Within ML-r2SCAN meta-GGA, zinc scandium sulfide (ZnSc2S3) [P-3m1, #164] is found to have a Poisson ratio of 0.31.
Co2FeTe6 [P4/mmm] was studied in ML-r2SCAN+rVV10, where its Poisson ratio equals 0.28.
Within ML-r2SCAN meta-GGA, Sc2GaCo5Cu3Si [P2/m, #10] is found to have a Poisson ratio of 0.31.
Within ML-r2SCAN meta-GGA, RuNb3B4 [Pm] is found to have a Poisson ratio of 0.23.
Within ML-r2SCAN meta-GGA, HfScTi4FeIr2Ru [C2/m, #12] is found to have a Poisson ratio of 0.29.
Na3Ca3In5Fe2As [R-3m, #166] was studied in ML-r2SCAN meta-GGA, where its Poisson ratio equals 0.27.
strontium tin tantalum oxide (Sr2SnTaO6) [P4/mmm, #123] was studied in ML-r2SCAN+U, where its Poisson ratio equals 0.29.
ytterbium osmium silicide (Yb2OsSi6) [Pbam, #55] was studied in ML-r2SCAN meta-GGA, where its Poisson ratio equals 0.20.